barium titanate (100) (P4mm) with a Ba2ZrO4(110) (I4/mmm) overlayer
functional: ML-r²SCAN+rVV10
remark: this method failed a lab check
interface separation energy: 1.98 J/m^2

cesium zirconium chloride (111) (Fm-3m) with a Cu2MgSiS4(010) (Pmn2_1) overlayer
functional: ML-r²SCAN+rVV10
remark: this method failed a lab check
interface separation energy: 0.24 J/m^2

platinum manganese (110) (P4/mmm) with a silver(100) (Fm-3m) overlayer
functional: ML-r²SCAN+rVV10
remark: this method failed a lab check
interface separation energy: 2.62 J/m^2

Pmn21 Cu2HgSiSe4(110) on Pnnm RuP2(010)
functional: ML-r²SCAN+rVV10
remark: this method failed a lab check
interface separation energy: 0.69 J/m^2

Fm-3m Pt(100) on I41/a BaWO4(001), fit 2
functional: ML-r²SCAN+rVV10
remark: this method failed a lab check
interface separation energy: 0.84 J/m^2

antimony trisulfide (100) (Pnma) with a Te2SO7(010) (Pmn2_1) overlayer
functional: ML-r²SCAN+rVV10
remark: this method failed a lab check
interface separation energy: 0.14 J/m^2

beryllium telluride (110) (F-43m) with a Ba2BiSbO6(01-12) (R-3) overlayer
functional: ML-r²SCAN+rVV10
remark: this method failed a lab check
interface separation energy: 0.77 J/m^2

R-3m Ba3As2O8(01-12) on Fm-3m PbS(100)
functional: ML-r²SCAN+rVV10
remark: this method failed a lab check
interface separation energy: 0.50 J/m^2

P-6m2 MoP(10-11) on I-4 InPS4(100)
functional: ML-r²SCAN+rVV10
remark: this method failed a lab check
interface separation energy: 1.52 J/m^2

LiC(101) (Immm) with a tantalum nitride (11-20) (P-6m2) overlayer
functional: ML-r²SCAN+rVV10
remark: this method failed a lab check
interface separation energy: 2.00 J/m^2

Fm-3m YP(100) on C2/m In2Si2O7(010)
functional: ML-r²SCAN+rVV10
remark: this method failed a lab check
interface separation energy: 1.61 J/m^2

RbPrSe2(0001) (R-3m) with a molybdenum disilicide (101) (I4/mmm) overlayer
functional: ML-r²SCAN+rVV10
remark: this method failed a lab check
interface separation energy: 0.32 J/m^2

aluminum tantalate (010) (Pbcn) with a Sc5Si3(10-11) (P6_3/mcm) overlayer
functional: ML-r²SCAN+rVV10
remark: this method failed a lab check
interface separation energy: 1.98 J/m^2

Bi2Te2Se(0001) (R-3m) with a Ta4AlC3(0001) (P6_3/mmc) overlayer
functional: ML-r²SCAN+rVV10
remark: this method failed a lab check
interface separation energy: 1.83 J/m^2

zinc germanium nitride (010) (Pna2_1) with a zirconium monotelluride (10-11) (P-6m2) overlayer
functional: ML-r²SCAN+rVV10
remark: this method failed a lab check
interface separation energy: 2.52 J/m^2

I4/mcm Mo2B(001) on Cmcm ZrSi2(010)
functional: ML-r²SCAN+rVV10
remark: this method failed a lab check
interface separation energy: 5.44 J/m^2